Machine-learning estimates, not calculations

Compound, Space group, Case, Theory, Migration barrier [eV]
monoclinic O2Zr, -, "Ge interstitial migration, +2 charge state", ML-estimated HSE06, 2.85
SiC, P63mc, "In migration by the vacancy mechanism, 4H, on Si's site, paired with a vacancy of Si, charge -2", ML-estimated r2SCAN, 3.54